Neural-network predictions for possibly hypothetical materials.

C10H11B3O2Se in P-1 by ML-r2SCAN+rVV10 → me* 4.7 m0
SrYCuTe2Se in Cmcm by ML-r2SCAN+rVV10 → me* 0.50 m0
Cu2HgI3Cl in Cm by ML-r2SCAN+rVV10 → me* 0.28 m0
Ni5Cr2O8 in Immm by ML-r2SCAN+U → me* 2.47 m0
Ba2SrSeO6 in C2/m by ML-r2SCAN meta-GGA → me* 0.60 m0
K2TlFeO4 in I-4 by ML-r2SCAN+U → me* 0.54 m0
Al4COP2 in Pmn2_1 by ML-r2SCAN, without spin-orbit coupling, over all directions → me* 0.37 m0
LiAgPdF6 in P-31c by ML-r2SCAN meta-GGA → me* 4.8 m0